formula, space group, system, method, remark, result
Ta₂O₃(121) surface, "P4/m, No. 83", -, ML-r2SCAN, -, vacuum work function 3.9 eV
Cs₅ClF₄, "C2/m, No. 12", -, ML-r2SCAN, -, effective mass of holes 5 m_0
a-Hf₂₃.₁Zr₄.₄La₄.₁Si₂.₄O₆₆, -, -, ML-r2SCAN with HSE06's shift, a learned potential made the glass; this method failed a lab check, predicted optical band gap (Tauc) 5.5 eV
CuCo₂Se₄, "Fd-3m, No. 227", -, ML-r2SCAN, -, bulk modulus K 103 GPa
AgMg₂AlSe₄, "I-42m, No. 121", Li_Mg center, ML-r2SCAN+rVV10 with HSE06 band edges, further charges may be stable, (0/-) defect level above the top of the valence band 0.7 eV
PbBiO(PO4), P-1, -, ML-r2SCAN+U, -, electron band mass 0.9 m_0
Mn₃CrBr₈, "R-3m, No. 166", -, ML-r2SCAN+U+rVV10, -, electron band mass 3 m_0
Y₄Al₃Si, "Pmmm, No. 47", -, ML-r2SCAN, -, modulus of rigidity 38 GPa
GaAl₄Sb₅, "Imm2, No. 44", Zn_Ga center, "an ML model of the study of a defect (r2SCAN, against HSE06's band edges)", further charges may be stable, mid-gap defect formation energy in the most favourable chemical-potential limit -0.2 eV
PSe, Pnma, (011) surface, ML-r2SCAN+rVV10, -, surface energy σ 0.2 J/m^2
Pd₃Sc₂As(121) surface, "Pnma, No. 62", -, ML-r2SCAN, -, vacuum work function 4.0 eV
SiGe covered by amorphous Be₀.₈Si₀.₂O₁.₂, -, -, ML-r2SCAN with hybrid band edges, a learned potential made the glass; this method failed a lab check, CBO (barrier for electrons) 3.3 eV
amorphous Si75Al15Sr10 oxide, -, -, ML-r2SCAN+rVV10, a learned potential made the glass, density 2.6 g/cm^3
NaAg₇Rh₈S₁₆(11-1) surface, "Cm, No. 8", -, ML-r2SCAN+rVV10, -, valence band maximum below the vacuum level 5.1 eV
CsInO₂(100) surface, "Pna2₁, No. 33", from the bulk band edges, ML-r2SCAN, -, valence band maximum below the vacuum level 4.9 eV
Fe₂SbSe₃, "Pm, No. 6", -, ML-PBEsol + spin-orbit coupling, -, room-temperature resistivity 76 μΩ-cm
"cubic CdSe (100) on BaSnO₃ (100), lattice match 3", -, -, ML-r2SCAN+rVV10, this method failed a lab check, work of interfacial separation 1.0 J/m^2
PtAl₁₅Sb₈O₃₂, "P1, No. 1", -, ML-r2SCAN, -, predicted E_g 0.7 eV
NaLiZnP₂O₇, "P2₁/c, No. 14", -, ML-PBE0, without LO-TO splitting, highest optical phonon frequency at Γ 1231 cm-1
WO₂, "P6₃/mmc, No. 194", Fe_W center, ML-HSE06, further charges may be stable, (0/-) defect level above the top of the valence band 0.6 eV
"P63mc CdBr2(0001) [4H polytype] on P63/mmc MoTe2(0001), fit 2", -, -, ML-r2SCAN+rVV10, this method failed a lab check, work of interfacial separation 0.2 J/m^2
Mg on CdS(0001), -, -, ML-r2SCAN with HSE06 band edges, this method failed a lab check, electron Schottky barrier -0.3 eV
two-layer CrTeI, -, -, ML-r2SCAN+rVV10, this method failed a lab check, interlayer separation energy 0.25 J/m^2
ErAu2 on 4H-SiC(000-1), -, -, ML-r2SCAN, -, interfacial energy per unit area (γ_int) 1.8 J/m^2